Machine-learning estimates, not calculations

ML-estimated HSE06 predicts that the C interstitial and substitutional Sn on the Si site on neighbouring sites in beta-Si3N4 has a binding energy of the -3 complex of -0.27 eV.
surrogate HSE06 predicts that a fluorine interstitial beside silver at a germanium site in alpha-quartz GeO2 has a binding energy when E_F lies at the conduction band's bottom of -1.12 eV.
surrogate HSE06 gives a single Lu atom replacing Si in the first coordination shell of Se substituting for Si in diamond cubic Si [Fd-3m] a fixed-charge binding energy (q = +1) of 1.81 eV.
ML-HSE06 predicts that Ni on Zr's site next to Ta on Zr's site in monoclinic ZrO2 [P21/c] has an association energy for Ni_Zr(-2) + Ta_Zr(+1) → Ni_Zr–Ta_Zr(-1) of 0.51 eV.
surrogate HSE06 predicts that Al at a site normally held by Si as a nearest neighbour of K substituting for C in 4H-SiC has a binding energy associated with Al_Si(-1) + K_C(+3) → Al_Si–K_C(+2) of 1.93 eV.
estimated HSE06 predicts that a cobalt interstitial beside silicon substituting for hafnium in HfZrO4 [Pc] (an ordered alloy) has a binding energy (Fermi level at the conduction band's bottom) of 0 eV.
ML-HSE06 gives the Ga_B-Li_B pair in bulk hexagonal BN a binding energy (positive if they attract) (between neutral defects) of 1.07 eV.
ML-predicted HSE06 predicts that a Cr interstitial next to an extra, interstitial H atom in crystalline InGaZnO4, with Ga and Zn ordered in rows has a binding energy of the pair in charge state +3 of -0.39 eV.
ML-predicted HSE06 gives a complex of the Cu interstitial and an interstitial Na atom at nearest-neighbour separation in low quartz (SiO2) a binding energy (positive if they attract) (Fermi level at the valence band's top) of -1.44 eV.
ML-estimated HSE06 predicts that Sr at an Al site beside Ge at an Al site in α-Al2O3 has a pair binding energy at total charge -4 of -0.63 eV.
ML-estimated HSE06 predicts that Mg at a Ca site next to Mg in place of one Ca atom in α-CaF2 has a binding energy associated with Mg_Ca(0) + Mg_Ca(0) → Mg_Ca–Mg_Ca(0) of 0.16 eV.
ML-HSE06 predicts that Ag on Hf's site next to Sr on Hf's site in ferroelectric orthorhombic HfO2 has a binding energy of the neutral pair of 1.03 eV.